{"compound": "amorphous Al70Zr15Hf15 oxide", "method": "ML-r2SCAN+rVV10", "remark": "a learned potential made the glass", "Young modulus [GPa]": 154}
{"compound": "melt-quenched amorphous 49ZnO-23.8Ga2O3-16.1In2O3-11.2SnO2 (mol%)", "method": "ML-r2SCAN+rVV10", "remark": "a learned potential made the glass", "energy of formation [eV per atom]": -1.79}
{"compound": "C9H18N4O5", "space_group": "P2/m", "method": "ML-r2SCAN+rVV10, averaged at 300 K", "average effective mass of holes [m₀]": 8.3}
{"compound": "Sr3Hf2TiO9", "space_group": "P-3m1", "method": "ML-r2SCAN meta-GGA", "bulk modulus B0 [GPa]": 177}
{"compound": "LaScO3/LaSc0.75Lu0.25O3 heterojunction on a (001) KNbO3 substrate", "method": "an ML model of a dielectric-dependent hybrid + spin-orbit coupling", "remark": "this method failed a lab check", "conduction band offset (second layer relative to the first layer) [eV]": 0.17}
{"compound": "melt-quenched amorphous Te70Se30", "method": "an ML model of a learned potential", "ρ [g cm⁻³]": 5.46}
{"compound": "Na2UMn8NbO26", "space_group": "No. 63", "method": "ML-r2SCAN+U and HSE06", "static dielectric constant ε0": 14.9}
{"compound": "Dy10Hf2Zn12Ag", "space_group": "P4/mmm", "method": "ML-r2SCAN meta-GGA", "bulk modulus B0 [GPa]": 74}
{"compound": "melt-quenched amorphous 83La2O3-17B2O3 (mol%)", "method": "ML-r2SCAN+rVV10", "remark": "a learned potential made the glass", "ρ [g cm⁻³]": 5.92}
{"compound": "melt-quenched amorphous Si0.64Y0.36O1.324N0.331", "method": "ML-r2SCAN meta-GGA", "remark": "a learned potential made the glass", "predicted bandgap energy with band tails included [eV]": 3.80}
{"compound": "Bi2NCl3", "space_group": "No. 60", "method": "ML-HSE06 hybrid DFT", "predicted E_gap [eV]": 3.18}
{"compound": "C8H15AlN4O8P2", "space_group": "No. 2", "system": "evaluated at temperature T = 300 K", "method": "ML-r2SCAN+rVV10", "isotopically pure lattice thermal conductivity [W m-1 K-1]": 1.74}
{"compound": "YC2(101)", "space_group": "No. 13", "method": "ML-RPBE", "RPBE adsorption energy of O [eV]": -0.69}
{"compound": "Ca4Ta6O19", "space_group": "No. 197", "system": "F substituting for O", "method": "an ML model of the study of a defect (r2SCAN, against HSE06's band edges)", "remark": "further charges may be stable", "formation energy of the defect with the Fermi level at mid-gap, under growth conditions that favour it [eV]": -1.86}
{"compound": "B", "space_group": "Im-3m", "system": "at 300 K", "method": "ML-r2SCAN meta-GGA", "isotopically pure lattice thermal conductivity [W m-1 K-1]": 162}
{"compound": "Ba(110) deposited on Ta2C(01−11) (anti-CdI2 type)", "method": "ML-r2SCAN+rVV10", "remark": "this method failed a lab check", "W_sep [J m⁻²]": 1.68}
{"compound": "MgZnCd2Se4", "space_group": "I-42m", "method": "ML-HSEsol", "remark": "without LO-TO splitting", "highest Γ-point phonon frequency [cm⁻¹]": 289}
{"compound": "ScIn3/Ge(110) metal-semiconductor junction", "method": "ML-r2SCAN meta-GGA", "energy per unit interface area [J m⁻²]": 0.47}
{"compound": "RbNbO3", "space_group": "No. 15", "method": "ML-GGA-PBEsol", "predicted E_gap [eV]": 4.08}
{"compound": "LiYTeS", "space_group": "P3m1", "method": "ML-r2SCAN+rVV10", "average electron effective mass [m₀]": 0.69}
{"compound": "Mg0.0625Cd0.125Zn0.8125O/In0.1875Al0.5Ga0.3125N heterojunction on a (10−10) GaN substrate", "method": "ML-HSE06 + spin-orbit coupling", "remark": "this method failed a lab check", "conduction band offset (second layer relative to the first layer) [eV]": 0.57}
{"compound": "melt-quenched amorphous 73WO3-18SnO2-9TiO2 (mol%)", "method": "ML-r2SCAN+rVV10", "remark": "a learned potential made the glass", "ρ [g cm⁻³]": 5.48}
{"compound": "K4CdO2", "space_group": "R-3m", "method": "ML-r2SCAN+rVV10", "hole effective mass mh* [m₀]": 5.8}
{"compound": "Heusler LiNi2Sn(331)", "method": "ML-r2SCAN meta-GGA", "vacuum work function [eV]": 3.82}
{"compound": "CaFe4O6(001)", "space_group": "No. 63", "system": "from the bulk band edges", "method": "ML-HSE06 hybrid DFT", "VBM depth below vacuum [eV]": 4.75}
{"compound": "HfAgSn2(001)", "space_group": "No. 51", "method": "ML-r2SCAN meta-GGA", "surface formation energy [J m⁻²]": 0.81}
{"compound": "C13H9BrF3N(100)", "space_group": "No. 11", "method": "ML-r2SCAN+rVV10", "VBM depth below vacuum [eV]": 5.55}
{"compound": "ordered Ca0.8Sr0.2F2", "space_group": "No. 87", "method": "ML-r2SCAN meta-GGA", "average electron effective mass [m₀]": 0.61}
{"compound": "Rb2BiMoO4(NbO4)", "space_group": "No. 73", "method": "ML-r2SCAN meta-GGA", "hole effective mass mh* [m₀]": 2.44}
{"compound": "CaZn(CO3)2", "space_group": "R-3", "system": "N on O's site", "method": "ML-HSE06 hybrid DFT", "remark": "further charges may be stable", "(0/-1) level relative to the valence band maximum [eV]": 2.76}
{"compound": "a-SiO2/(P,V)Ox/a-HfO2 (P:V = 75:25 in the interlayer)", "method": "ML-r2SCAN meta-GGA", "remark": "a learned potential made the glass; this method failed a lab check; the HfO2 is largely crystalline", "Vt shift [V]": -0.457}
{"compound": "β-Al0.25Ga1.75O3/β-In0.5Ga1.5O3 heterojunction on a (010) β-Al0.5In0.5GaO3 substrate", "method": "an ML model of a dielectric-dependent hybrid + spin-orbit coupling", "remark": "this method failed a lab check", "valence band offset (first layer relative to the second layer) [eV]": 0.05}